# ML estimates for real and hypothetical materials (not simulated directly)

| formula | space group | functional | static dielectric constant |
|---|---|---|---|
| monoclinic BaSrSi₃O₈ | P2₁/c | ML-r2SCAN and HSE06 | 8.1 |
| LiCuWNO6 | P21 | ML-r2SCAN | 13.5 |
| orthorhombic ScMoB₄ | Pbam | ML-r2SCAN | 35.1 |
| orthorhombic CaAlO(BO₃) | Pnma | ML-r2SCAN | 8.4 |
| trigonal RbAgSnTeO₂ | P3 | ML-r2SCAN and r2SCAN+rVV10 | 9.0 |
| monoclinic NiMnIn₂O₆ | P2₁/c | ML-r2SCAN | 22.1 |
| orthorhombic Pr₂ThS₅ | Pnma | ML-r2SCAN | 18.2 |
| SrIn2Se4 | Cccm | ML-r2SCAN and r2SCAN+rVV10 | 10.8 |
| monoclinic Cu₂In₂TeS₃ | C2 | ML-r2SCAN and r2SCAN+rVV10 | 12.7 |
| Sr3ZnGe5O14 | P31c | ML-r2SCAN | 11.0 |
| triclinic LaPrSF₄ | P1 | ML-r2SCAN | 15.6 |
| triclinic CsHBrF₇ | P-1 | ML-r2SCAN | 5.62 |